# A fitted model's guesses for materials that may not exist

ML-r²SCAN+rVV10 run on non-crystalline Ta–Hf–O (22.5 at.% Ta, 7.1 at.% Hf and 70.4 at.% O) (remark: a learned potential made the glass) finished: E_form = -3.18 eV/atom
ML-r²SCAN+rVV10 run on non-crystalline Al–Hf–Sr–Lu–O–N (16.6 at.% Al, 10.5 at.% Hf, 9.2 at.% Sr, 7.4 at.% Lu, 36.6 at.% O and 19.7 at.% N) (remark: a learned potential made the glass) finished: E_form = -2.71 eV/atom
ML-r²SCAN+rVV10 run on non-crystalline SiAsTeSe (atomic ratio Si:As:Te:Se = 14:4:14:68) (remark: a learned potential made the glass) finished: E_form = -0.13 eV/atom
ML-r²SCAN+rVV10 run on non-crystalline Zr–Ta–Ge–O (28.7 at.% Zr, 2.3 at.% Ta, 2 at.% Ge and 67.1 at.% O) (remark: a learned potential made the glass) finished: E_form = -3.51 eV/atom
ML-r²SCAN+rVV10 run on non-crystalline TiTe (atomic ratio Ti:Te = 29:71) (remark: a learned potential made the glass) finished: E_form = -0.38 eV/atom
ML-r²SCAN run on a-WAlNi (atomic ratio W:Al:Ni = 68:20:12) (remark: a learned potential made the glass) finished: E_form = 0.23 eV/atom
ML-r²SCAN+rVV10 run on amorphous Y26Ge24Se36Ta14 (remark: a learned potential made the glass) finished: E_form = -1.02 eV/atom
ML-r²SCAN run on a-TaWAl (atomic ratio Ta:W:Al = 59:21:20) (remark: a learned potential made the glass) finished: E_form = 0.08 eV/atom